formula	space group	case	method	remark	result
TiO2	Pbca	interstitial N	an ML model of the study of a defect (r²SCAN, against HSE06's band edges)	further charges may be stable	defect formation enthalpy at mid-gap EF under the growth conditions most favourable to the defect 4.91 eV
monoclinic K₂O₃Se	P2₁/c	O-site Cl (Cl_O)	ML-r²SCAN with HSE06 band edges	further charges may be stable	E(+/0) - E_VBM 2.55 eV
amorphous Si5Se65Te30	-	-	ML-r²SCAN+rVV10	a learned potential made the glass	density 4.66 g/cm3
CsKGa2I8	R-3	-	ML-r²SCAN+rVV10	-	heat of formation -1.00 eV per atom
orthorhombic Be₄NiO₅(1 1 0) surface	Pca2₁	from the bulk band edges	ML-r²SCAN+U	-	ionization potential 6.05 eV
trigonal ClFGd	P3c1	-	ML-r²SCAN+rVV10	-	bulk modulus B 39.7 GPa
amorphous GeSbTe (atomic ratio Ge:Sb:Te = 24:20:56)	-	-	an ML model of a learned potential	-	density 5.78 g/cm3
tetragonal As₄Be₂GeSi	I4̄	at 300 K	ML-r2SCAN meta-GGA	-	isotope-pure lattice thermal conductivity (LTC) 67 W m-1 K-1
Pt(111) on TiO2(001) (brookite structure)	-	-	ML-r²SCAN+rVV10 with HSE06 band edges	-	Schottky barrier to the conduction band 1.17 eV
GaN/In₀.₃₁₂₅Al₀.₁₈₇₅Ga₀.₅N on AlN(0001)	-	-	ML-HSE06+SOC	this method failed a lab check	band offset VBM(first layer) − VBM(second layer) -0.28 eV
CdSe/Ga₀.₂₅Al₀.₇₅Sb on GaAs(001)	-	-	ML-HSE06+SOC	this method failed a lab check	band offset CBM(second layer) − CBM(first layer) 0.74 eV
PbS2	P63mc	-	ML-HSE06+D3	-	predicted E_gap 0.81 eV